| Crystal | Space group | Method | n$_{∞}$ |
|---|---|---|---|
| La$_{2}$Hf$_{3}$O$_{9}$ | C2/m | ML-r2SCAN shifted to the HSE06 gap | 2.03 |
| Sr2LaVS6 | C2/m | ML-r2SCAN shifted to the HSE06 gap | 2.84 |
| CaMg2TeO6 | R3 | ML-r2SCAN shifted to the HSE06 gap | 1.78 |
| MgTeP$_{2}$O$_{7}$ | P-1 | ML-r2SCAN+U shifted to the HSE06 gap | 1.78 |
| NaTl(BF4)2 | P-3 | ML-r2SCAN shifted to the HSE06 gap | 1.449 |
| SrVTaO$_{6}$ | P-31c | ML-r2SCAN shifted to the HSE06 gap | 2.15 |
| Cs$_{3}$I$_{2}$Br | P4$_{1}$ | ML-r2SCAN+rVV10 shifted to the HSE06 gap | 1.69 |
| MnZrO4 | P2/c | ML-r2SCAN+U shifted to the HSE06 gap | 2.40 |
| Cs$_{3}$PdO$_{2}$ | Pnnm | ML-r2SCAN+rVV10 shifted to the HSE06 gap | 1.98 |
| KAlPdO$_{4}$ | P31c | ML-r2SCAN shifted to the HSE06 gap | 2.01 |
| Ba$_{5}$TaN$_{5}$ | C2 | ML-r2SCAN shifted to the HSE06 gap | 2.51 |
| CaTaFeO$_{5}$ | Fm-3m | ML-r2SCAN+U shifted to the HSE06 gap | 2.02 |
| P$_{14}$H$_{16}$MnN$_{2}$O$_{6}$ | P2$_{1}$/c | ML-r2SCAN+rVV10 shifted to the HSE06 gap | 1.91 |
| Sr$_{8}$Cd$_{3}$AgTe$_{4}$O$_{24}$ | P1 | ML-r2SCAN shifted to the HSE06 gap | 2.04 |
| MnNb4O12 | P1 | ML-r2SCAN+U shifted to the HSE06 gap | 2.28 |
| NaSbF$_{6}$ | P4$_{2}$/mcm | ML-r2SCAN shifted to the HSE06 gap | 1.390 |